Surrogate-model predictions

Task: estimate the ML-estimated r²SCAN+rVV10 result for cubic Pt(111) on a tetragonal NbP(001) substrate.
Answer: interfacial work of separation 5.5 J/m^2

Q: What does ML-estimated r²SCAN+rVV10 give for cubic Pt(110) on a rhombohedral ZnSnF6(01-12) substrate (remark: this method failed a lab check: work of separation)?
A: The interfacial work of separation is 0.5 J/m^2.

Task: estimate the ML-estimated r²SCAN+rVV10 result for tetragonal YB4(110) on a tetragonal ZrAl3(001) substrate.
Answer: interfacial work of separation 3 J/m^2

Task: estimate the ML-estimated r²SCAN+rVV10 result for P-1 Bi4O7(010) on Fm-3m Na2S(111).
Answer: interfacial work of separation 1 J/m^2

Q: What does ML-estimated r²SCAN+rVV10 give for P63/mmc La(0001) on P-3m1 Co2AlSi2(11-20)?
A: The interfacial work of separation is 2.8 J/m^2.

Q: What does ML-estimated r²SCAN+rVV10 give for P21/c Pb2O3(100) on Pnma PrScO3(100)?
A: The interfacial work of separation is 1.5 J/m^2.

Task: estimate the ML-estimated r²SCAN+rVV10 result for cubic MgPd(100) on a tetragonal Sr2TiO4(001) substrate (remark: this method failed a lab check: work of separation).
Answer: interfacial work of separation 1 J/m^2

Task: estimate the ML-estimated r²SCAN+rVV10 result for Nb(110)/B-terminated ScB2(0001) (remark: this method has passed no lab check, and failed one on pairs that react).
Answer: interfacial work of separation 7.2 J/m^2

Task: estimate the ML-estimated r²SCAN+rVV10 result for hexagonal Cd(0001) on a trigonal PbSb2O6(11-20) substrate (remark: this method failed a lab check: work of separation).
Answer: interfacial work of separation 1.1 J/m^2

Task: estimate the ML-estimated r²SCAN+rVV10 result for cubic ZrW2(100) on a hexagonal Ru7B3(0001) substrate.
Answer: interfacial work of separation 5.3 J/m^2

Q: What does ML-estimated r²SCAN+rVV10 give for tetragonal CuAu(001) on a tetragonal MoSi2(001) substrate?
A: The interfacial work of separation is 3.6 J/m^2.

Q: What does ML-estimated r²SCAN+rVV10 give for cubic Au(110) on an orthorhombic SrBi2Ta2O9(100) substrate (remark: this method failed a lab check: work of separation)?
A: The interfacial work of separation is 1 J/m^2.

Q: What does ML-estimated r²SCAN+rVV10 give for cubic FeRh(110) on a hexagonal V2AlC(0001) substrate?
A: The interfacial work of separation is 4.7 J/m^2.

Task: estimate the ML-estimated r²SCAN+rVV10 result for Pnma TiSi(001) on Pnma NiGe(011).
Answer: interfacial work of separation 2.2 J/m^2

Task: estimate the ML-estimated r²SCAN+rVV10 result for cubic V(111) on a cubic Fe(100) substrate.
Answer: interfacial work of separation 5.4 J/m^2

Task: estimate the ML-estimated r²SCAN+rVV10 result for cubic CuAu3(110) on an orthorhombic Ga(001) substrate.
Answer: interfacial work of separation 2.3 J/m^2

Q: What does ML-estimated r²SCAN+rVV10 give for tetragonal VNi3(001) on an orthorhombic HfSi2(010) substrate?
A: The interfacial work of separation is 5.9 J/m^2.

Q: What does ML-estimated r²SCAN+rVV10 give for cubic TaN(100) on a monoclinic TaSe3(001) substrate?
A: The interfacial work of separation is 1.5 J/m^2.

Q: What does ML-estimated r²SCAN+rVV10 give for P-62m Pd2Si(11-21) on R-3m NaScO2(0001) (remark: this method failed a lab check: work of separation)?
A: The interfacial work of separation is 0.8 J/m^2.

Task: estimate the ML-estimated r²SCAN+rVV10 result for orthorhombic CrB(111) on a rhombohedral RbTbSe2(10-11) substrate (remark: this method failed a lab check: work of separation).
Answer: interfacial work of separation 0.9 J/m^2

Q: What does ML-estimated r²SCAN+rVV10 give for rhombohedral Bi4Se3(0001) on a hexagonal Si3N4(0001) substrate (remark: this method failed a lab check: work of separation)?
A: The interfacial work of separation is 1.2 J/m^2.

Q: What does ML-estimated r²SCAN+rVV10 give for hexagonal NiAs(10-11) on a cubic C(100) substrate (remark: this method failed a lab check: work of separation)?
A: The interfacial work of separation is 3.6 J/m^2.

Q: What does ML-estimated r²SCAN+rVV10 give for P63/mmc CuS(0001) on P-3m1 MgCl2(0001) (remark: this method failed a lab check: work of separation)?
A: The interfacial work of separation is 0.4 J/m^2.

Task: estimate the ML-estimated r²SCAN+rVV10 result for P6/mmm YSi2(11-20) on Cmcm YSi(001).
Answer: interfacial work of separation 1.5 J/m^2

Task: estimate the ML-estimated r²SCAN+rVV10 result for P4/mmm TiAl(110) on Pm-3m LaZn(110).
Answer: interfacial work of separation 2.2 J/m^2

Task: estimate the ML-estimated r²SCAN+rVV10 result for Ir(111)/Ti-terminated Ti2SnC(0001) (remark: this method has passed no lab check, and failed one on pairs that react).
Answer: interfacial work of separation 6.1 J/m^2

Task: estimate the ML-estimated r²SCAN+rVV10 result for Pca21 ZrO2(100) on Pnma BaBr2(100).
Answer: interfacial work of separation 0.6 J/m^2

Task: estimate the ML-estimated r²SCAN+rVV10 result for cubic LaTe(100) on a cubic ZrN(100) substrate.
Answer: interfacial work of separation 1 J/m^2

Task: estimate the ML-estimated r²SCAN+rVV10 result for Fm-3m Pd(111) on Fd-3m Ge(111) (remark: this method failed a lab check: work of separation).
Answer: interfacial work of separation 3.1 J/m^2

Task: estimate the ML-estimated r²SCAN+rVV10 result for tetragonal MoSi2(001) on a cubic CsHgF3(110) substrate (remark: this method failed a lab check: work of separation).
Answer: interfacial work of separation 2.6 J/m^2

Task: estimate the ML-estimated r²SCAN+rVV10 result for tetragonal Li2CN2(101) on a rhombohedral MgAl2Se4(0001) substrate.
Answer: interfacial work of separation 0.3 J/m^2

Task: estimate the ML-estimated r²SCAN+rVV10 result for Cmcm YSi(010) on Pbcn Mo2C(101).
Answer: interfacial work of separation 2.6 J/m^2